Surrogate-model predictions for possibly hypothetical materials.

We ran ML-r2SCAN meta-GGA on Ca2TiMnIn2O9 in Pc, monoclinic (remark: without LO-TO splitting) and found that its ω_max(Γ) is 743 1/cm.
When amorphous Al77Si12B11 oxynitride with 44% N is calculated with ML-r2SCAN+rVV10 (remark: a learned potential made the glass), the elastic modulus (E) is 182 GPa.
We ran ML-r2SCAN meta-GGA on Sc3Tl2Te3 in I4/mmm and found that its estimated energy band gap is 0.00 eV.
We ran ML-r2SCAN+rVV10 on two-layer P2Se3 (remark: this method failed a lab check) and found that its interlayer separation energy is 0.267 J/m^2.
When LiI(110) grown on polar orthorhombic ZrO2(210) is calculated with ML-r2SCAN+rVV10 (remark: this method failed a lab check), the work of interfacial separation is 0.91 J/m^2.
When a (10-12) slab of CaNi6P4 in P-6m2, hexagonal is calculated with ML-DFT (PBEsol), the surface formation energy is 1.22 J/m^2.
When a film of CaAl2 on AlN(0001) is calculated with ML-r2SCAN with HSE06 band edges (remark: this method failed a lab check), the n-type barrier height is 2.45 eV.
When IrPd2Y3 in R-3 is calculated with ML-r2SCAN meta-GGA, the Drude plasma energy ħΩ_p is 4.25 eV.
When a crystalline Ti3AlC4/a-Al2O3 stack, interfacial oxygen 7 nm⁻² is calculated with ML-r2SCAN meta-GGA (remark: a learned potential made the glass), the unrelaxed W_sep is 2.34 J/m^2.
When AgInP2O7 in P21, monoclinic is calculated with ML-r2SCAN meta-GGA, the bulk modulus B is 74 GPa.
We ran ML-DFT (PBEsol) on In4BiSb3 in P-43m, cubic and found that its shear modulus G is 19.1 GPa.
We ran ML-HSE06 hybrid DFT on CrPTeS3 in C2/m, monoclinic and found that its estimated energy band gap is 1.58 eV.
We ran ML-HSE06 + SOC on the AlAs/InGaP (50% In) heterojunction, strained to AlAs (001) (remark: this method failed a lab check) and found that its conduction band offset Ec(second layer) − Ec(first layer) is 0.02 eV.
When a P antisite on the Si site in MgGa2SiP4 in Pmn21, orthorhombic is calculated with ML-r2SCAN with HSE06 band edges (remark: further charges may be stable), the (0/+1) CTL above the VBM is 1.82 eV.
We ran ML-r2SCAN meta-GGA on Pt4AuP in C2/c, monoclinic and found that its heat of formation is -0.20 eV/atom.
We ran ML-r2SCAN meta-GGA on a film of Pd2Si on GaAs(100) and found that its interface energy is 1.05 J/m^2.
We ran ML-HSE06 + SOC on the InAsP (6.25% P)/InAlAs (56.25% In) heterojunction, strained to GaSb (001) (remark: this method failed a lab check) and found that its valence band offset Ev(first layer) − Ev(second layer) is 0.07 eV.
When a film of YGa6 on GaAs(100) is calculated with ML-r2SCAN with HSE06 band edges (remark: this method failed a lab check), the n-type barrier height is 0.36 eV.
We ran ML-r2SCAN meta-GGA on a (110) slab of InCu3Se3 in P212121, orthorhombic and found that its ionization potential is 5.05 eV.
We ran ML-HSE06 hybrid DFT on Ba2Mn(OH)6 in P21/c, monoclinic and found that its high-frequency dielectric constant ε∞ is 2.94.
When non-crystalline B48N26Ta26 (2.700 g/cm3) is calculated with ML-r2SCAN+rVV10 (remark: a learned potential made the glass), the elastic modulus (E) is 346 GPa.
When NaAcP2S6 in P-1, triclinic is calculated with ML-HSE06 hybrid DFT, the estimated energy band gap is 3.76 eV.
We ran ML-r2SCAN meta-GGA on CaGa on amorphous HfSiO4 (remark: a learned potential made the glass) and found that its unrelaxed W_sep is 2.20 J/m^2.
When paired Nd-on-Sc and Sc-on-Nd antisites in Nd3ScO6 in R-3, rhombohedral (charge: 0) is calculated with ML-r2SCAN meta-GGA, the antisite pair formation energy (nearby sites) is 1.20 eV.
We ran ML-r2SCAN+rVV10 on the (130) surface of TaMnFe2OsZn in Cmc21 and found that its workfunction is 4.32 eV.
When Cs10ScFeNi3O12 in R3, rhombohedral is calculated with ML-HSE06 hybrid DFT, the estimated energy band gap is 2.35 eV.
We ran ML-HSE06, on the structure from r2SCAN+rVV10 on Ca2AcCuS4 in Cmcm, orthorhombic and found that its ε∞ (HSE06) is 5.39.
When an amorphous SiO2/HfO2 stack with an oxide layer whose cations are 50% terbium and 50% tantalum at a combined areal density of 10.9×10¹⁴ cm⁻² is calculated with ML-r2SCAN meta-GGA (remark: a learned potential made the glass; this method failed a lab check; the HfO2 is largely crystalline), the ΔVth is -0.189 V.
When an OsRe/a-HfO2 stack, interfacial oxygen 4.5 nm⁻² is calculated with ML-r2SCAN meta-GGA (remark: a learned potential made the glass), the unrelaxed W_sep is 2.39 J/m^2.
When a film of TiIr3 on InGaAs2(001) is calculated with ML-r2SCAN with HSE06 band edges (remark: this method failed a lab check), the n-type barrier height is 0.00 eV.
When hexagonal MoTe2(0001) on top of ZnSnSb2(101) is calculated with ML-r2SCAN+rVV10 with HSE06 band edges, the valence band offset Ev(film) − Ev(substrate) is -0.70 eV.
When CsCd2Cl5 in Cmcm, orthorhombic is calculated with ML-r2SCAN+rVV10, the me* is 0.43 m₀.